Machine-learning estimates, not calculations

Q: What does ML-HSE give for a defect pair of Cr in an interstitial position and a Cl substitutional on O in α-Al2O3 (space group R-3c)?
A: The complex binding energy for (Cl(O)–Cr(i))[2+] formed from Cl(O)[1+] + Cr(i)[1+] (> 0 is attractive) is -0.27 eV.

Task: estimate the surrogate r²SCAN result for Hf interstitial migration in 4H-SiC (+1 charge state).
Answer: migration barrier 2.11 eV